Estimated by a model fitted to DFT

## SiC (F-43m), substitutional In on the Si sublattice diffusing with a Si vacancy with charge 0, 3C
ML-estimated r2SCAN results
migration enthalpy: 5.98 eV